Estimates for ideal, clean interfaces

- F-43m BP(110) on Pn-3m Ag2O(110): ML-estimated r²SCAN+rVV10 work of separation W_sep 3.09 J/m^2
- R-3m RbTmO2(0001) on P-3m1 Pd3P2S8(0001): ML-estimated r²SCAN+rVV10 work of separation W_sep 0.51 J/m^2
- Fd3̄m LaRu₂ (111)/P4/nmm BiOCl (001): ML-estimated r²SCAN+rVV10 (remark: this method failed a lab check: work of separation) work of separation W_sep 0.92 J/m^2
- Pm3̄m KMgF₃ (110)/Fm3̄m CaF₂ (110): ML-estimated r²SCAN+rVV10 work of separation W_sep 0.83 J/m^2
- Sc(0001) on ThO2(110) (fluorite structure): ML-estimated r²SCAN+rVV10 (remark: this method failed a lab check: a work of adhesion's change between two substrates) work of separation W_sep 1.69 J/m^2
- P6₃/mmc Ti₃AlC₂ (0001)/P2₁3 CoSi (111): ML-estimated r²SCAN+rVV10 work of separation W_sep 4.81 J/m^2
- P6₃/mmc Pt₂Si₃ (0001)/Pm3̄m HfRu (110): ML-estimated r²SCAN+rVV10 work of separation W_sep 4.01 J/m^2
- Fm3̄m Fe₃Al (100)/F4̄3m BeTe (110): ML-estimated r²SCAN+rVV10 (remark: this method failed a lab check: work of separation) work of separation W_sep 1.51 J/m^2